Values estimated by a neural network for possibly hypothetical materials

ML-HSE06 with spin–orbit coupling run on AlP/Al0.9375Ga0.0625As0.5625P0.4375 on InP(001) finished: predicted band gap of AlP = 1.42 eV
ML-HSE06 with spin–orbit coupling run on In0.75Al0.25As0.625P0.375/GaSb on InP(001) finished: predicted band gap of In0.75Al0.25As0.625P0.375 = 1.24 eV
ML-HSE06 with spin–orbit coupling run on Ga0.4375In0.5625As/In0.125Al0.75Ga0.125As0.75Sb0.25 heterostructure on InP(001) finished: predicted band gap of In0.5625Ga0.4375As = 0.60 eV
ML-HSE06 with spin–orbit coupling run on In0.1875Al0.125Ga0.6875As0.375P0.625/In0.75Al0.25P on ZnSe(110) finished: predicted band gap of In0.1875Al0.125Ga0.6875As0.375P0.625 = 1.87 eV
ML-HSE06 with spin–orbit coupling run on GaSb0.5625As0.4375/InP heterostructure on In0.5Ga0.5As(110) finished: predicted band gap of GaAs0.4375Sb0.5625 = 0.72 eV
ML-HSE06 with spin–orbit coupling run on Ge0.59375Si0.40625/Ge0.5625Si0.4375 heterostructure on Si0.53125Ge0.46875(001) finished: predicted band gap of Si0.40625Ge0.59375 = 0.93 eV
ML-HSE06 with spin–orbit coupling run on Si0.25Ge0.75/AlAs0.9375P0.0625 on Si0.5Ge0.5(001) finished: predicted band gap of Si0.25Ge0.75 = 0.87 eV
ML-HSE06 with spin–orbit coupling run on Zn0.6875Cd0.3125Se/ZnS0.4375Te0.5625 on InP(110) finished: predicted band gap of Zn0.6875Cd0.3125Se = 1.77 eV
ML-HSE06 with spin–orbit coupling run on Zn0.25Mg0.75Se0.75Te0.25/AlSb heterostructure on GaSb(001) finished: predicted band gap of Zn0.25Mg0.75Se0.75Te0.25 = 2.52 eV
ML-HSE06 with spin–orbit coupling run on AlSb0.1875P0.8125/ZnS heterostructure on GaP(001) finished: predicted band gap of AlP0.8125Sb0.1875 = 1.36 eV
ML-HSE06 with spin–orbit coupling run on In0.5625Ga0.4375As0.5P0.5/In0.0625Al0.3125Ga0.625P heterostructure on GaAs(110) finished: predicted band gap of In0.5625Ga0.4375As0.5P0.5 = 1.23 eV
ML-HSE06 with spin–orbit coupling run on Ga0.125In0.875P/Ga0.4375Al0.5625As heterostructure on GaAs(001) finished: predicted band gap of In0.875Ga0.125P = 1.49 eV